Surrogate-model predictions

* P63/mmc Ta2AlC(0001) on Fm-3m YSe(100): surrogate r2SCAN+rVV10 work of separation 2.17 J/m²
* hexagonal Ti(101̄1)/orthorhombic SrSn(111) interface: surrogate r2SCAN+rVV10 work of separation 2.14 J/m²
* cubic Au(100)/cubic FeCo(110) interface: surrogate r2SCAN+rVV10 work of separation 3.38 J/m²
* cubic Ti₃AlC(110)/cubic Ir₃Ge₇(110) interface: surrogate r2SCAN+rVV10 work of separation 4.03 J/m²
* Pnnm Zr2Se(110) on Im-3m Ir3Ge7(110): surrogate r2SCAN+rVV10 work of separation 2.95 J/m²
* cubic Ni₃Si(111)/cubic Rh(111) interface: surrogate r2SCAN+rVV10 work of separation 4.6 J/m²
* CuPd(110) coating on Ta-terminated TaN(0001) (tungsten carbide structure): surrogate r2SCAN+rVV10 (remark: this method has passed no lab check, and failed one on pairs that react) work of separation 5 J/m²
* tetragonal V₅Si₃(100)/tetragonal TaTe₄(100) interface: surrogate r2SCAN+rVV10 work of separation 2.7 J/m²
* cubic Pb(100)/cubic Cu(111) interface: surrogate r2SCAN+rVV10 work of separation 1.81 J/m²
* hexagonal WC(101̄0)/orthorhombic Sb₂Se₃(101) interface: surrogate r2SCAN+rVV10 (remark: this method failed a lab check: work of separation) work of separation 0.74 J/m²
* cubic SrPd₂(111)/rhombohedral AlF₃(0001) interface: surrogate r2SCAN+rVV10 (remark: this method failed a lab check: work of separation) work of separation 0.67 J/m²
* cubic V(100)/tetragonal V₃S(110) interface: surrogate r2SCAN+rVV10 work of separation 4.03 J/m²
* monoclinic Pt₃Si(110)/hexagonal GaN(101̄0) interface: surrogate r2SCAN+rVV10 (remark: this method failed a lab check: work of separation) work of separation 2.51 J/m²
* hexagonal Ru(0001)/SiO₂(110) [I4̄2d] interface: surrogate r2SCAN+rVV10 (remark: this method failed a lab check: work of separation) work of separation 1.72 J/m²
* monoclinic TaAs₂(101̄)/tetragonal MnO₂(101) interface: surrogate r2SCAN+rVV10 (remark: this method failed a lab check: work of separation) work of separation 1.69 J/m²
* orthorhombic SiSe₂(110)/cubic K₃OI(100) interface: surrogate r2SCAN+rVV10 work of separation 0.41 J/m²
* hexagonal Ru₇B₃(101̄0)/hexagonal Ti₃Se₄(101̄0) interface: surrogate r2SCAN+rVV10 work of separation 2.79 J/m²
* tetragonal MoO₂(101)/hexagonal ThIr₅(101̄0) interface: surrogate r2SCAN+rVV10 work of separation 2.88 J/m²
* rhombohedral PtTe(0001)/cubic Al(110) interface: surrogate r2SCAN+rVV10 work of separation 0.89 J/m²
* cubic Nb₃Sn(111)/hexagonal V₂GaC(0001) interface: surrogate r2SCAN+rVV10 work of separation 4.39 J/m²
* hexagonal CdSe(0001)B/hexagonal CdS(0001)B interface: surrogate r2SCAN+rVV10 work of separation 1.05 J/m²
* cubic V₃Sb(110)/cubic LaPb₃(110) interface: surrogate r2SCAN+rVV10 work of separation 3.07 J/m²
* cubic SrTl(111)/hexagonal BN(0001) interface: surrogate r2SCAN+rVV10 (remark: this method failed a lab check: work of separation) work of separation 0.39 J/m²
* orthorhombic NiSi(001)/orthorhombic CaNb₂O₄(011) interface: surrogate r2SCAN+rVV10 (remark: this method failed a lab check: work of separation) work of separation 2.51 J/m²
* I4/mmm Sr3Ti2O7(001) on Cmc21 Bi2SiO5(100): surrogate r2SCAN+rVV10 work of separation 1.44 J/m²
* P6/mmm TiB2(10-11) on P63/mmc Hf(0001): surrogate r2SCAN+rVV10 work of separation 4.76 J/m²
* monoclinic TaS₃(102̄)/tetragonal TaAs(001) interface: surrogate r2SCAN+rVV10 work of separation 2.56 J/m²
* orthorhombic TiB(001)/cubic Mg₂Si(110) interface: surrogate r2SCAN+rVV10 (remark: this method failed a lab check: work of separation) work of separation 2.57 J/m²
* trigonal La₂O₃(0001)/cubic BeS(111)B interface: surrogate r2SCAN+rVV10 work of separation 1.53 J/m²
* hexagonal NbN(101̄2)/trigonal Li₂CeP₂(0001) interface: surrogate r2SCAN+rVV10 (remark: this method failed a lab check: work of separation) work of separation 2.33 J/m²
* tetragonal Pt₂Si(101)/cubic Co(110) interface: surrogate r2SCAN+rVV10 work of separation 3.75 J/m²
* Fe(110) on MoC(10−10) (tungsten carbide structure): surrogate r2SCAN+rVV10 (remark: this method has passed no lab check, and failed one on pairs that react) work of separation 5.58 J/m²